ML-r2SCAN gives hexagonal ErAl$_{3}$B$_{2}$ [P6/mmm, no. 191] an interband ε2 (2 eV) of 22.9. ML-r2SCAN gives trigonal BaSrMg$_{2}$Si$_{2}$ [P$\bar{3}$m1, no. 164] an interband ε2 (2 eV) of 17.1. ML-r2SCAN predicts that tetragonal Ti$_{16}$CrAl$_{15}$ [P4/mmm, no. 123] has an interband ε2 (2 eV) of 20.6. ML-r2SCAN gives cubic Sr$_{2}$Ca$_{6}$PtRh [Fm$\bar{3}$m, no. 225] an interband ε2 (2 eV) of 8.9.